Na0.5K0.5SbO3/KSb0.75Ta0.25O3 heterojunction, coherently strained to (001)-oriented SrTiO3 by an ML model of a dielectric-dependent hybrid + spin-orbit coupling (remark: this method failed a lab check) → band offset CBM(KTa0.25Sb0.75O3) − CBM(K0.5Na0.5SbO3) 1.31 eV
YIn/CdSe(10-10) interface by ML-DFT (r2SCAN) → interface energy E_int -1.56 J m⁻²
BaLiMg2B13O23 (P4/mmm) by ML-DFT (r2SCAN) → average electron effective mass 0.68 mₑ
BaSb2O6(11-20) on top of K2PdCl4(201), lattice match 2 by ML-r²SCAN+rVV10 (remark: this method failed a lab check) → ideal work of separation (W_sep) 0.45 J m⁻²